# ML estimates for known or invented materials (not simulated directly)

According to ML-DFT-r2SCAN, a neutral N vacancy in Ti4FN3 [Pm-3m] (N-rich) has a ΔE<sub>f</sub> of 2.66 eV.

According to ML-DFT-r2SCAN, a neutral Mo vacancy in TaMoC [P4/nmm, No. 129] (Mo-rich growth conditions) has a ΔE<sub>f</sub> of 2.94 eV.

According to ML-DFT-r2SCAN, a neutral Cs vacancy in CsSiTe<sub>2</sub> [I-42m, No. 121] (Cs-rich growth conditions) has a ΔE<sub>f</sub> of 3.47 eV.

According to ML-DFT-r2SCAN, a neutral Ta vacancy in Ta6NiAs2 [P-62m] (Ta-rich) has a ΔE<sub>f</sub> of 1.67 eV.

At the ML-DFT-r2SCAN level, a neutral O vacancy in BaSrRuNbO<sub>6</sub> [P6<sub>3</sub>/mmc, No. 194] (O-rich growth conditions) shows a ΔE<sub>f</sub> of 4.48 eV.

According to ML-DFT-r2SCAN, a neutral In vacancy in In<sub>8</sub>W(PF<sub>6</sub>)<sub>7</sub>F<sub>6</sub> [P-1, No. 2] (In-rich growth conditions) has a ΔE<sub>f</sub> of 0.07 eV.

According to ML-DFT-r2SCAN, a neutral Si vacancy in SrScSi<sub>3</sub>Ge<sub>3</sub>C<sub>6</sub> [C2/m, No. 12] (Si-rich growth conditions) has a ΔE<sub>f</sub> of 3.79 eV.

According to ML-DFT-r2SCAN, a neutral Ti vacancy in ScTiSi<sub>2</sub> [Amm2, No. 38] (Ti-rich growth conditions) has a ΔE<sub>f</sub> of 3.10 eV.